All results below come from a machine-learned surrogate that estimates what the named method would give; none is a calculation or measurement. Some random noise has been added.

Density functional theory with ML-estimated r2SCAN meta-GGA puts the dopant segregation energy (positive if the dopant prefers the semiconductor interior to every interface site) for tungsten on silicon(111) with a single nitrogen atom replacing Si at the interface (remark: an idealized interface) at about -0.7 eV.
According to ML-estimated r2SCAN meta-GGA, the segregation energy (minimum dopant energy over interface sites minus its energy within the semiconductor) for an extra tungsten atom between lattice sites in the interfacial region of scandium/SiGe(001) (remark: an idealized interface) equals about -1.1 eV.
Turning to a substitutional bismuth atom in the interfacial region of palladium monogermanide/silicon(111) (remark: an idealized interface), the ML-estimated r2SCAN meta-GGA solute segregation energy (energy with the dopant at its preferred interface site less that with it in the semiconductor) amounts to -1.18 eV.
The interface segregation energy (lowest-energy interface site minus semiconductor bulk site) that ML-estimated r2SCAN meta-GGA assigns to copper at an interstitial site in the interfacial region of Ir2Si/silicon(111) (remark: an idealized interface) is about -1.7 eV.
Our ML-estimated r2SCAN meta-GGA estimate of the best-site segregation energy (interface minus semiconductor interior) for the Mg_Si substitutional defect at the interface that silicon(111) forms with lead (remark: an idealized interface) is about -1.8 eV.
If you need the segregation energy per atom (most stable interface position minus a position inside the semiconductor) for the Ta_i defect at the boundary between silicon(001) and a film of lanthanum monogermanide (relaxed from COD 7222537) (remark: an idealized interface), ML-estimated r2SCAN meta-GGA gives -1.2 eV.
ML-estimated r2SCAN meta-GGA puts the interfacial segregation energy for one molybdenum atom in an interstitial position sitting between the trinickel silicide (Cu3Au type) film and the SiGe(001) surface (remark: an idealized interface) at -2.2 eV.
